Surrogate-model predictions for real and hypothetical materials:

Crystal	Symmetry	Case	Functional	Remark	Result
Ba4Mn3CuPo4F4(100) slab	P4/nmm, No. 129	from the bulk band edges	ML-r²SCAN+rVV10	-	ionization energy 3.4 eV
monolayer α-In2Se3 (tetrahedral In down) on Ni(111)	-	-	ML-r²SCAN+rVV10 with HSE06 band edges	this method failed a lab check	electron barrier 0.3 eV
crystalline Zr3TaC4 gate on a-Al2O3, interfacial oxygen 4.5 nm⁻²	-	-	ML-DFT-r2SCAN	a learned potential made the glass	unrelaxed work of separation 2.6 J/m²
CaGe3Se6	R3	Ge on Ca's site	ML-DD-RSH-CAM	further charges may be stable	transition level above valence band (0/-1) 1.2 eV
CaYCuS3	Cmcm	-	ML-HSEsol	-	electronic permittivity 5.8
Sc4Cu2SiN	Pmmn	-	ML-DFT-r2SCAN	-	plasma frequency 2.3 eV
Be3(AsO4)2(010) slab	P2_1/c, No. 14	from the bulk band edges	ML-DFT-r2SCAN	-	ionization energy 8.5 eV
TcPdAl2	P4/mmm	(103) surface	ML-DFT-r2SCAN	-	surface energy 2.2 J/m2
BaLa2VRh4 intermetallic	Cmcm, No. 63	-	ML-DFT-r2SCAN	-	predicted band gap 0.0 eV
P21/c Pb2O3(10-1) on Fm-3m Na2Se(110), fit 3	-	-	ML-r²SCAN+rVV10 with HSE06 band edges	-	valence offset (film less substrate) -0.5 eV
cesium yttrium palladium oxide (CsYPdO3)	Cmcm, No. 63	-	ML-r²SCAN+rVV10	-	hole mass 2.7 m_e
NbPd12In3 intermetallic	C2/m, No. 12	-	ML-DFT-r2SCAN	-	predicted band gap 0.0 eV
amorphous Si72W21Mg7 oxide	-	-	ML-r²SCAN with HSE06's shift	a learned potential made the glass; this method failed a lab check	predicted Tauc gap 4.6 eV
HfS2 monolayer in contact with Ru(0001)	-	-	ML-r²SCAN+rVV10	-	unrelaxed work of separation 1.6 J/m²
SrAg3Au9 intermetallic	C2/m, No. 12	Ag/Au site exchange, charge: 0	ML-DFT-r2SCAN	-	energy to exchange two nearby atoms 0.0 eV
ZnGe2P2	P-4	neutral Zn vacancy, Zn-rich	ML-DFT-r2SCAN	-	formation energy 2.4 eV